# Properties predicted by machine learning for materials that may not exist (not calculations)

[ML-DFT-r2SCAN] Ti3Cu4 on Ga2AsSb(110): areal energy density of the interface = -0.05 J/m^2
[ML-DFT-r2SCAN] Pd5In3/GaN(10-10) stack: areal energy density of the interface = 1.63 J/m^2
[ML-DFT-r2SCAN] Ir2P/4H-SiC(000-1) stack: areal energy density of the interface = 1.04 J/m^2
[ML-DFT-r2SCAN] Ag3In/c-BN(110) stack: areal energy density of the interface = 3.55 J/m^2
[ML-DFT-r2SCAN] LaZn5 on Ga2AsP(110): areal energy density of the interface = 0.29 J/m^2
[ML-DFT-r2SCAN] Sm/AlP(001) stack: areal energy density of the interface = -1.92 J/m^2
[ML-DFT-r2SCAN] NiZn on Si(001), with segregated Bi: areal energy density of the interface = 0.60 J/m^2
[ML-DFT-r2SCAN] NbGa3 on InP(001): areal energy density of the interface = 0.93 J/m^2
[ML-DFT-r2SCAN] TaPd3 on Ga2AsP(110): areal energy density of the interface = 0.65 J/m^2
[ML-DFT-r2SCAN] BaGe on SiGe(001): areal energy density of the interface = 0.35 J/m^2
[ML-DFT-r2SCAN] PdCu3/AlGaN2(0001) stack: areal energy density of the interface = 1.48 J/m^2
[ML-DFT-r2SCAN] Hf2Cu/β-Ga2O3(-201) stack: areal energy density of the interface = -4.19 J/m^2
[ML-DFT-r2SCAN] NiGa/Si(110) stack: areal energy density of the interface = 0.53 J/m^2
[ML-DFT-r2SCAN] CoGa3 on AlGaSb2(001): areal energy density of the interface = 0.79 J/m^2
[ML-DFT-r2SCAN] PtIn2/diamond(110) stack: areal energy density of the interface = 4.76 J/m^2
[ML-DFT-r2SCAN] Ca2N/InAlP2(001) stack: areal energy density of the interface = -0.73 J/m^2
[ML-DFT-r2SCAN] Ti2Pd3 on O-terminated diamond(110): areal energy density of the interface = -3.22 J/m^2
[ML-DFT-r2SCAN] HfW2 on AlGaSb2(110): areal energy density of the interface = 0.81 J/m^2
[ML-DFT-r2SCAN] Mg2La/ZnSe(110) stack: areal energy density of the interface = -2.04 J/m^2
[ML-DFT-r2SCAN] YB12/Si(110) stack: areal energy density of the interface = 1.37 J/m^2
[ML-DFT-r2SCAN] VNi3 on Ge(001): areal energy density of the interface = 0.74 J/m^2
[ML-DFT-r2SCAN] YZn/CdSe(000-1) stack: areal energy density of the interface = -1.74 J/m^2
[ML-DFT-r2SCAN] MgEr/AlSb(110) stack: areal energy density of the interface = -0.65 J/m^2
[ML-DFT-r2SCAN] Ni4B3 on AlSb(001): areal energy density of the interface = 0.91 J/m^2
[ML-DFT-r2SCAN] Zr2Si/Ga2AsP(110) stack: areal energy density of the interface = 0.33 J/m^2
[ML-DFT-r2SCAN] Ti3SiC2/BeTe(110) stack: areal energy density of the interface = -0.63 J/m^2
[ML-DFT-r2SCAN] Ti3Au on c-BN(110): areal energy density of the interface = 2.55 J/m^2
[ML-DFT-r2SCAN] Os/Cd2SeTe(110) stack: areal energy density of the interface = 2.05 J/m^2
[ML-DFT-r2SCAN] CrSi/AlGaN2(10-10) stack: areal energy density of the interface = 2.31 J/m^2
[ML-DFT-r2SCAN] Sb/GaP(001) stack: areal energy density of the interface = 0.71 J/m^2
[ML-DFT-r2SCAN] Mg on GaAs(001): areal energy density of the interface = -0.18 J/m^2
[ML-DFT-r2SCAN] Mg2Er on β-Ga2O3(100): areal energy density of the interface = -5.80 J/m^2